Compound & Theory & Remark & per-atom formation energy [eV per atom] \\
\hline
amorphous Al55Mg40Si5 oxide & ML-DFT-r2SCAN & a learned potential made the glass & -3.01 \\
amorphous Si$_{16.9}$Sr$_{15.6}$Y$_{10.8}$O$_{38.5}$N$_{18.1}$ & ML-DFT-r2SCAN & a learned potential made the glass & -2.64 \\
amorphous germanium-arsenic-sulfur (13 at.% Ge, 13 at.% As and 74 at.% S) & ML-r²SCAN+D3 & a learned potential made the glass & -0.11 \\
amorphous Si58Al42 oxynitride with 28% N & ML-DFT-r2SCAN & a learned potential made the glass & -2.39 \\
amorphous Si62La31Sc7 oxynitride with 22% N & ML-DFT-r2SCAN & a learned potential made the glass & -2.80 \\
amorphous Si$_{20.8}$Y$_{14.1}$Ta$_{2.2}$O$_{52.2}$N$_{10.7}$ & ML-DFT-r2SCAN & a learned potential made the glass & -2.92 \\
amorphous Si87Al13 oxynitride with 37% N & ML-DFT-r2SCAN & a learned potential made the glass & -2.14 \\
amorphous Sb22Ta14S64 & ML-r²SCAN+D3 & a learned potential made the glass & -0.43 \\
amorphous Sr$_{21.1}$Mg$_{13.5}$Si$_{10.3}$O$_{55.2}$ & ML-DFT-r2SCAN & a learned potential made the glass & -3.07 \\
amorphous gallium-germanium-tellurium-selenium (7 at.% Ga, 28 at.% Ge, 8 at.% Te and 57 at.% Se) & ML-r²SCAN+D3 & a learned potential made the glass & -0.22 \\
amorphous Si$_{19.5}$Al$_{16.6}$O$_{63.9}$ & ML-DFT-r2SCAN & a learned potential made the glass & -2.99 \\
amorphous Ti$_{17.3}$Y$_{11.6}$Si$_{6.3}$O$_{64.7}$ & ML-DFT-r2SCAN & a learned potential made the glass & -3.23 \\
amorphous Si$_{24.6}$La$_{8.1}$Al$_{2.5}$O$_{64.9}$ & ML-DFT-r2SCAN & a learned potential made the glass & -3.12 \\
amorphous Si$_{25.1}$Sc$_{11.3}$O$_{56.6}$N$_{7}$ & ML-DFT-r2SCAN & a learned potential made the glass & -2.89 \\
amorphous Al$_{13}$Mg$_{11.8}$Si$_{11.4}$Ti$_{3.2}$O$_{60.6}$ & ML-DFT-r2SCAN & a learned potential made the glass & -3.01 \\
amorphous Al$_{40.5}$Y$_{2.6}$O$_{41.6}$N$_{15.4}$ & ML-DFT-r2SCAN & a learned potential made the glass & -2.58 \\
amorphous germanium-antimony-tellurium (13 at.% Ge, 23 at.% Sb and 64 at.% Te) & ML-r²SCAN+D3 & a learned potential made the glass & 0.02 \\
amorphous aluminum-antimony-tellurium-selenium (8 at.% Al, 23 at.% Sb, 22 at.% Te and 47 at.% Se) & ML-r²SCAN+D3 & a learned potential made the glass & -0.20 \\
amorphous Ti$_{21.2}$Sr$_{9.9}$Si$_{5.5}$O$_{63.4}$ & ML-DFT-r2SCAN & a learned potential made the glass & -3.10 \\
amorphous gallium-silicon-arsenic-sulfur (11 at.% Ga, 15 at.% Si, 12 at.% As and 62 at.% S) & ML-r²SCAN+D3 & a learned potential made the glass & -0.44 \\
amorphous Al$_{29.7}$Si$_{8.1}$La$_{4.7}$O$_{37.4}$N$_{20.2}$ & ML-DFT-r2SCAN & a learned potential made the glass & -2.46 \\
amorphous Si88Sc12 oxynitride with 11% N & ML-DFT-r2SCAN & a learned potential made the glass & -2.74 \\
amorphous Si$_{18.9}$La$_{18.2}$O$_{58.5}$N$_{4.4}$ & ML-DFT-r2SCAN & a learned potential made the glass & -3.23 \\
a-Si–Al–Sr–O–N (25.7 at.% Si, 8.6 at.% Al, 3 at.% Sr, 54 at.% O and 8.8 at.% N) & ML-DFT-r2SCAN & a learned potential made the glass & -2.70 \\